Machine-learning estimates for materials that may not exist (not calculations)

With ML-r²SCAN+rVV10, against HSE06's band edges, we obtain for the point defect H_i in ordered Cd0.75Zn0.25Te [P6_3mc, hexagonal] a defect's deepest level, from the nearer band edge of 0.72 eV.